# Predictions of a model fitted to DFT for possibly hypothetical materials

amorphous Al0.43W0.14N0.43 / ML-r2SCAN (remark: a learned potential made the glass; the modulus is about 15% above a fully relaxed glass's) / modulus of elasticity 208 GPa
Sr2CoRuSi2 [P-4m2] / ML-r2SCAN / resistivity ρ at 300 K 24.4 μΩ-cm
amorphous Hf0.72Zn0.13Ta0.1Ti0.05O1.92 / ML-r²SCAN+rVV10 (remark: a learned potential made the glass) / formation energy -3.44 eV atom⁻¹
LaYZnGa [P-3], neutral yttrium-site vacancy, under yttrium-rich conditions / ML-r2SCAN / ΔEf 2.11 eV
SrMg2ZnGa [I4mm] / ML-r2SCAN / estimated band-gap energy 0.00 eV
Rh3P [I-4], neutral P vacancy, P-rich / ML-r2SCAN / ΔEf 3.73 eV
Mg2ZnP2 [I-42d] / ML-r2SCAN / mh* 0.60 m0
amorphous W0.63Pb0.37O2.26 / ML-r²SCAN with HSE06's shift (remark: a learned potential made the glass; this method failed a lab check) / estimated Eg (Tauc) 3.98 eV
Hf2Ta2C3 [Pmma] / ML-r2SCAN / resistivity ρ at 300 K 23.5 μΩ-cm
amorphous La61Si39 oxynitride with 11% N / an ML model of a learned potential / mass density 5.13 g/cm3
SiPS [P2_1/c] / ML-r2SCAN / conduction-band effective mass 0.75 m0
LaMnN2 [Cmcm], vacancy-mediated nitrogen self-diffusion, path: the easiest / ML-r²SCAN on a learned potential's paths / migration barrier 1.62 eV
AlSnHg2SO3 [P2/c] / ML-r2SCAN (remark: without LO-TO splitting) / highest-frequency Γ mode without LO–TO splitting 777 cm⁻¹
aluminum antimonide/indium phosphide heterojunction on AlSb(110) / ML-HSE06 + spin-orbit coupling (remark: this method failed a lab check) / valence band offset (first layer relative to the second layer) 0.37 eV
Ga [Fm-3m], dilute W solute / ML-r2SCAN / solution energy referenced to the solute's elemental chemical potential 1.45 eV
Se12H6CdF2N2O4 [C2/c] / ML-r²SCAN+rVV10 / conduction-band effective mass 2.13 m0
β-Al0.25In0.25Ga1.5O3/β-Al0.75In0.5Ga0.75O3 heterojunction on β-Al0.5In0.5GaO3(−201) / an ML model of a dielectric-dependent hybrid + spin-orbit coupling (remark: this method failed a lab check) / valence band offset (first layer relative to the second layer) -0.08 eV
LaAuSe2 [Pbcm], (010)-oriented surface / ML-r²SCAN+rVV10 / surface formation energy 0.63 J/m2
RhTaO4 [I4_1md] / ML-r2SCAN / optical dielectric constant calculated with r2SCAN 7.51
K4Gd3TlP2O13 [I4/mcm] / ML-r2SCAN / mh* 3.15 m0
Si/ZnS0.375Te0.625 on Ge(110) / ML-HSE06 + spin-orbit coupling (remark: this method failed a lab check) / valence band offset (first layer relative to the second layer) 0.18 eV
barium orthothiosilicate [P2_1/c], (110)-oriented surface / ML-r2SCAN / E_vac − E_VBM 4.62 eV
amorphous Mo0.28Ge0.48B0.24 / ML-r2SCAN (remark: a learned potential made the glass) / formation energy 0.19 eV atom⁻¹
titanium monosilicide [P2_13], (Ti_Si + Si_Ti) defect complex, charge: 0 / ML-r2SCAN / antisite pair formation energy (nearby sites) 3.25 eV